Approximate values from a learned model (not calculations)

ThB4N5H (P21/c)
functional: ML-HSE
estimated VBM–CBM gap: 3.6 eV